Surrogate-model predictions

According to surrogate r2SCAN+rVV10, an orthorhombic Cu₃Ge(001)/cubic TiRu(110) stack has an interface separation energy of 3.55 J m⁻².